Estimates only: a machine-learned model predicted what each named method would give, and no value below is a calculation or measurement. Some random noise has been added.

For a Be–F defect pair (Be$_{\mathrm{Si}}$–F$_{\mathrm{i}}$) in diamond cubic Si (Fd$\bar{3}$m, no. 227), we find the ML-estimated DFT-HSE06 binding energy (positive if they attract) (between neutral defects) to be 2.50 eV.
Our ML-estimated r²SCAN+rVV10 estimate of the work of separation (relaxed separated slabs minus the joined interface, per unit area, with the impurity on its preferred side) for Ca-terminated CaSnO₃(010) coated with Ag(111), with nitrogen at 5.3 atoms per nm² at the boundary (remark: this method failed a lab check: a work of adhesion's change between two substrates) is 0.42 J/m^2.
Next is the Pd(111)-on-RuO₂(100) interface carrying 4.3e14 chlorine atoms per square centimetre (remark: not checked against measurements), where ML-estimated DFT-r2SCAN puts the relaxed separation energy per unit area at about 0.5 J/m^2.
For a system consisting of a Ta–vacancy defect pair (Taᵢ–V_O) in zircon-type hafnium silicate, the ML-estimated DFT-HSE06 pairing energy (neutral pair from neutral constituents, positive = bound) is 3.1 eV.
ML-estimated DFT-HSE06 puts the binding energy of the complex for neutral pair from neutral constituents (isolated defects minus complex) for a Fe interstitial defect complexed with a native N interstitial (Fe_i–N_i) in h-boron nitride at about 3.77 eV.
ML-estimated DFT-r2SCAN | the phosphorus-on-Si substitution at the interface between YGa₂ and Si(111) (remark: an idealized interface) | segregation energy (minimum dopant energy over interface sites minus its energy within the semiconductor) | -0.5 eV
